Surrogate-model predictions

| Crystal | Symmetry | Case | Theory | Remark | (0/1+) level relative to the valence band maximum [eV] |
|---|---|---|---|---|---|
| beta-silicon nitride | P6_3/m | Cr_i-O_i pair | estimated HSE06 | shallow levels aren't counted | 1.68 |